# Approximate values from a learned model for known or invented materials (not simulated directly)

- In3Pd2Sc in P6/mmm, no. 191: ML-r²SCAN negative ratio of transverse to axial strain 0.326
- Mn2AlC in P63/mmc: ML-r²SCAN negative ratio of transverse to axial strain 0.221
- BaZn2Al2 in I4/mmm: ML-r²SCAN negative ratio of transverse to axial strain 0.221
- Mn5NSn3 in P-62m, no. 189: ML-r²SCAN negative ratio of transverse to axial strain 0.239
- Ge4Mn3Pd2Ta4 in I4/m, no. 87: ML-r²SCAN negative ratio of transverse to axial strain 0.311
- Al6GePt4SbSc4 in Cm, no. 8: ML-r²SCAN negative ratio of transverse to axial strain 0.276
- Na3Ni2O6Sb in C2/m, no. 12: ML-r2SCAN+U negative ratio of transverse to axial strain 0.243
- Ca3Ge2Pd in Cmmm, no. 65: ML-r²SCAN negative ratio of transverse to axial strain 0.282
- O6TiZr2 in Pmna, no. 53: ML-r2SCAN+U negative ratio of transverse to axial strain 0.313
- ScNi9Sn2 in Pnma: ML-r²SCAN negative ratio of transverse to axial strain 0.315
- CoPtZn6 in Fmmm, no. 69: ML-r²SCAN negative ratio of transverse to axial strain 0.346
- AgMg5Zn2 in I4/mcm, no. 140: ML-r²SCAN negative ratio of transverse to axial strain 0.312
- ordered SrSi0.75Sn0.25SbPt2 in R-3m, no. 166: ML-r²SCAN negative ratio of transverse to axial strain 0.371
- AgBaKNaPS5 in I-4, no. 82: ML-r2SCAN+rVV10 negative ratio of transverse to axial strain 0.321
- CaPt4Sn2Y in P-6m2, no. 187: ML-r²SCAN negative ratio of transverse to axial strain 0.322
- Ce2InPb in Cmcm, no. 63: ML-r2SCAN+rVV10 negative ratio of transverse to axial strain 0.261
- BaO6Ta2 in Pnma, no. 62: ML-r²SCAN negative ratio of transverse to axial strain 0.267
- MgVCo in P4/nmm: ML-r²SCAN negative ratio of transverse to axial strain 0.240
- LiOSSb in P21/c, no. 14: ML-r²SCAN negative ratio of transverse to axial strain 0.252
- BaMg4Tl in Immm, no. 71: ML-r²SCAN negative ratio of transverse to axial strain 0.235
- LaZrNi4Ga2 in P-6m2: ML-r²SCAN negative ratio of transverse to axial strain 0.344
- ScGaSeS in R3m: ML-r²SCAN negative ratio of transverse to axial strain 0.257
- La6Y2Mn8TcGe10 in Cm: ML-r²SCAN negative ratio of transverse to axial strain 0.223
- Sn2Ti3Zn7 in R-3m, no. 166: ML-r²SCAN negative ratio of transverse to axial strain 0.271